Properties predicted by machine learning (not simulated directly)

crystal	symmetry	functional	remark	result
tetragonal CaP4Ru4Zr	P4/mmm, tetragonal	ML-r2SCAN	probably metallic, and in good metals electrons carry most of the heat	minimum lattice thermal conductivity 1.25 W/(m K)
Sc3ZrSn2N2	P3m1	ML-r2SCAN	-	permittivity at 633 nm (ε1) 1.1